Output of a DFT surrogate (not simulated directly).

Formula, Symmetry, Case, Theory, Result
La₂Si₂O₇, P2₁/m, -, ML-DFT-r2SCAN, mean lattice thermal conductivity with one isotope of each element at 300 K by the Boltzmann equation in r2SCAN 1.81 W/(m K)
HgAg₃Cs₃P₄, R3̄m, -, ML-DFT-r2SCAN, mean lattice thermal conductivity with one isotope of each element at 300 K by the Boltzmann equation in r2SCAN 0.47 W/(m K)
Cd₂PuF₈, C2/m, at 300 K, ML-r2SCAN+U, isotopically pure lattice thermal conductivity 2.08 W/(m K)
CdZnS₂, Pna2₁, at 300 K, ML-DFT-r2SCAN, isotopically pure lattice thermal conductivity 9.5 W/(m K)
Nb₂MgO₆, P4₂/mnm, at 300 K, ML-r2SCAN+U, isotopically pure lattice thermal conductivity 4.6 W/(m K)
La12Mn3Al4Se28, P1, -, ML-r2SCAN+rVV10, mean lattice thermal conductivity with one isotope of each element at 300 K by the Boltzmann equation in r2SCAN 0.83 W/(m K)
BaCuSiO₃F₂, P6₃/m, at 300 K, ML-DFT-r2SCAN, isotopically pure lattice thermal conductivity 1.99 W/(m K)
V₂PtCaO₈, P3̄m1, at 300 K, ML-DFT-r2SCAN, isotopically pure lattice thermal conductivity 3.8 W/(m K)
Mg₇Ca₂₅O₃₂, Fmmm, at 300 K, ML-DFT-r2SCAN, isotopically pure lattice thermal conductivity 8.6 W/(m K)
Na2MgSe2, Ibam, at 300 K, ML-DFT-r2SCAN, isotopically pure lattice thermal conductivity 1.27 W/(m K)
Mn₁₃Ti₂Na₃K₆O₃₆, R3, at 300 K, ML-r2SCAN+U, isotopically pure lattice thermal conductivity 5.1 W/(m K)
K2Al6Zn3Ag4Se15, P-1, at 300 K, ML-DFT-r2SCAN, isotopically pure lattice thermal conductivity 0.46 W/(m K)
InScTe₃, P3m1, -, ML-DFT-r2SCAN, mean lattice thermal conductivity with one isotope of each element at 300 K by the Boltzmann equation in r2SCAN 3.9 W/(m K)
Ba2ScGaO5, Ima2, -, ML-DFT-r2SCAN, mean lattice thermal conductivity with one isotope of each element at 300 K by the Boltzmann equation in r2SCAN 2.88 W/(m K)
AgAlGeTe4, I-4, at 300 K, ML-r2SCAN+rVV10, isotopically pure lattice thermal conductivity 2.40 W/(m K)
La₇ZrO₁₆, P1, -, ML-DFT-r2SCAN, mean lattice thermal conductivity with one isotope of each element at 300 K by the Boltzmann equation in r2SCAN 3.5 W/(m K)
HoFr₃Si₂O₇, P6₃/mcm, at 300 K, ML-DFT-r2SCAN, isotopically pure lattice thermal conductivity 1.77 W/(m K)
UCaMg₂O₆, P2₁/c, at 300 K, ML-DFT-r2SCAN, isotopically pure lattice thermal conductivity 3.3 W/(m K)
BaCaMgAs2, Cmc21, at 300 K, ML-r2SCAN+rVV10, isotopically pure lattice thermal conductivity 2.63 W/(m K)
AlGa₂P₃, P1, at 300 K, ML-DFT-r2SCAN, isotopically pure lattice thermal conductivity 49 W/(m K)
BaAg2F4, I41/a, at 300 K, ML-DFT-r2SCAN, isotopically pure lattice thermal conductivity 0.91 W/(m K)
CdZn₇Ta₁₆O₄₈, Cc, -, ML-DFT-r2SCAN, mean lattice thermal conductivity with one isotope of each element at 300 K by the Boltzmann equation in r2SCAN 2.99 W/(m K)
PdZr₂Mg₄S₉, P1, temperature: 300, ML-DFT-r2SCAN, mean lattice thermal conductivity with one isotope of each element at 300 K by the Boltzmann equation in r2SCAN 2.28 W/(m K)
SiSn2GeTe4Pt4, P-1, temperature: 300, ML-r2SCAN+rVV10, mean lattice thermal conductivity with one isotope of each element at 300 K by the Boltzmann equation in r2SCAN 7.9 W/(m K)